A fitted model's guesses for possibly hypothetical materials (not calculations):

ML-r²SCAN run on a-Ta2O5-La2O3-SiO2 (30.5 mol% SiO2 and 23.7 mol% La2O3, balance Ta2O5) (remark: a learned potential made the glass) finished: static dielectric constant = 16.6
ML-r²SCAN+rVV10 run on monolayer WSSe (S side down) on Al(111) finished: ideal work of separation (unrelaxed) = 0.39 J/m^2
ML-r²SCAN run on cubic IrSbSe in P213, (110)-oriented surface finished: surface energy per unit area = 1.53 J/m^2
ML-r²SCAN run on orthorhombic Ba4PtCu3 in Pmm2 finished: plasma energy = 3.00 eV
ML-r²SCAN run on a-As36Ge35Te29 (remark: a learned potential made the glass) finished: static dielectric constant = 23.6
ML-r²SCAN run on hexagonal ZrTiWMn3 in P63mc finished: B_0 = 122 GPa
ML-r²SCAN+rVV10 run on SiC2N4 (100) (Pn-3m) on Cu3TaSe4 (110) (P-43m) (remark: this method failed a lab check) finished: W_sep = 0.70 J/m^2
ML-evGW0 run on orthorhombic SiSnC4S12 in Ccc2 finished: predicted bandgap = 3.00 eV